# Estimates from a network trained on simulations for known or invented materials (not calculations)

We ran ML-r²SCAN+rVV10 with HSE06 band edges on P42/nmc Zn3P2(001) on P63/mmc BaAgSb(10-12) and found that its Ev(Zn₃P₂) - Ev(BaAgSb) is -0.43 eV. We ran ML-r²SCAN+rVV10 with HSE06 band edges on the PbTi₃O₇(100)/RuGa₂(001) interface and found that its Ev(PbTi₃O₇) - Ev(RuGa₂) is -2.61 eV. When the CaCd₂As₂(0001)/HfPdSn(110) interface is calculated with ML-r²SCAN+rVV10 with HSE06 band edges, the Ev(CaCd₂As₂) - Ev(HfPdSn) is -0.32 eV. We ran ML-r²SCAN+rVV10 with HSE06 band edges on the HfPdSn(100)/ZnWO₄(010) interface and found that its Ev(HfPdSn) - Ev(ZnWO₄) is 3.67 eV. We ran ML-r²SCAN+rVV10 with HSE06 band edges on the RuP₂(101)/SnSe(010) (Cmcm) interface and found that its Ev(RuP₂) - Ev(SnSe) is -0.26 eV. When the cubic ZrO₂(111)/AlInAs₂(001) [zincblende (100)] interface is calculated with ML-r²SCAN+rVV10 with HSE06 band edges, the Ev(ZrO₂) - Ev(AlInAs₂) is -3.58 eV. When the Rb₂S₅(001)/CaMoO₄(101) interface is calculated with ML-r²SCAN+rVV10 with HSE06 band edges, the Ev(Rb₂S₅) - Ev(CaMoO₄) is 2.06 eV. We ran ML-r²SCAN+rVV10 with HSE06 band edges on the KF(100)/CuSbS₂(001) interface, fit 2 and found that its Ev(KF) - Ev(CuSbS₂) is -2.84 eV. We ran ML-r²SCAN+rVV10 with HSE06 band edges on the ZnSe(110)/Ba₂MgWO₆(110) interface and found that its Ev(ZnSe) - Ev(Ba₂MgWO₆) is 2.17 eV. We ran ML-r²SCAN+rVV10 with HSE06 band edges on the cubic CdSe(100)/SnF₃(100) interface and found that its Ev(CdSe) - Ev(SnF₃) is 1.95 eV. When the MgF₂(100)/HfSiO₄(101) interface is calculated with ML-r²SCAN+rVV10 with HSE06 band edges, the Ev(MgF₂) - Ev(HfSiO₄) is -3.08 eV. When the Bi₂SiO₅(100)/orthorhombic BaTiO₃(100) interface is calculated with ML-r²SCAN+rVV10 with HSE06 band edges, the Ev(Bi₂SiO₅) - Ev(BaTiO₃) is 0.08 eV.